Neural-network predictions for possibly hypothetical materials

We ran ML-r2SCAN on Ba2Ge3 (barium germanide) (Cmcm) and found that its C33 is 76 GPa.

We ran ML-r2SCAN on Y2In3Sn3 (Pmmm) and found that its N(EF) with SOC is 0.455 per eV per atom.

When the fcc Ag(100)/orthorhombic YAlO3(100) interface is calculated with ML-r²SCAN+rVV10, the interface dipole is 0.54 eV.

When O2 Ra2 Se1 Sr2 Te1 (P2/m) is calculated with ML-r²SCAN+rVV10 and r²SCAN, the IR intensity summed over all modes is 3316 km/mol.

When Sr4U2O (strontium uranium oxide) (I4/mmm) is calculated with ML-r2SCAN, the mean sound velocity vm is 2.13 km/s.

We ran ML-r2SCAN on La2Ti4FeB13 (lanthanum titanium iron boride) (P4/mmm) and found that its unscreened Drude ħω_p is 2.58 eV.

We ran ML-r²SCAN shifted to the HSE06 gap on O10 Po4 Th1 (I4/m) and found that its long-wavelength birefringence is 0.0174.

We ran ML-r2SCAN on Au5 B6 Zn1 (P4/mbm) and found that its largest principal plasma frequency is 4.63 eV.

When Ge1 Rh2 S5 (P-1) (absolute temperature 300 K) is calculated with ML-r2SCAN, the percentage of lattice thermal conductivity from wave-like tunnelling is 0.6.

We ran ML-r²SCAN+rVV10 with HSE06 band edges on a molybdenum interstitial (Mo(i)) in SnMo2O8 (tin molybdenum oxide) (P-31c) (at the allowed chemical potentials that minimize its formation energy) (remark: further charges may be stable) and found that its defect formation energy ΔHD,q (q = +2, EF = EV) is -2.41 eV.

When Ni4Rh2Cu3 intermetallic (C2/m) is calculated with ML-r2SCAN, the spin polarisation of the current is 51 %.

We ran ML-r²SCAN+U and HSE06 on Al8V3In4Se21 (P21) and found that its refractive index (RI) is 2.42.

We ran ML-r2SCAN on the (001) face of Ga5ZrPd6 intermetallic (Immm) and found that its mean of the two principal surface stresses (tension positive) is 1.23 N/m.

We ran ML-r2SCAN on ErFePt4 intermetallic (Pbam) (remark: 4f moments left out) and found that its slope of ln(magnetic moment) vs. ln(volume) is 0.40.

When lithium nitridovanadate (Li7VN4) (P-43m) is calculated with ML-HSE06, the predicted Eg^dir is 3.86 eV.

We ran ML-r²SCAN + spin-orbit coupling on Tl2Tc3S6 (thallium technetium sulfide) (C2) and found that its conduction-band spin-splitting coefficient α is 0.1891 eV Å.